Surrogate-model predictions

Compound & Space group & System & Method & Remark & Charge-state transition level (6+/5+) referenced to the VBM [eV] \\
\hline
monoclinic hafnium oxide & P2$_1$/c, monoclinic & complex formed by the vanadium interstitial and N substituting for O & ML-estimated HSE06 hybrid DFT & shallow levels aren't counted & 0.79 \\